# Approximate values from a learned model for possibly hypothetical materials (not calculations)

crystal, symmetry, case, functional, result
(110)-oriented tetragonal Cd1 Ga1 In1 Te4 surface, "I4̄, no. 82", from the bulk band edges, ML-r2SCAN+rVV10, ionization energy 5.51 eV
cubic F12 In2 K3 Li3, "Ia3̄d, no. 230", -, ML-DFT-r2SCAN, hole mass 24.6 m_e